compound; space group; theory; hole mass [m_e]
C15H16INO; P-1; ML-r2SCAN+rVV10; 7.7
monoclinic Y3In5Se12 (yttrium indium selenide); C2/m; ML-r2SCAN meta-GGA; 1.43
tetragonal SrCaCu2F8 (strontium calcium copper fluoride); I-4; ML-r2SCAN meta-GGA; 30.2
monoclinic Ge2 Se6 Tl1 Y1; P21/c; ML-r2SCAN+rVV10; 1.34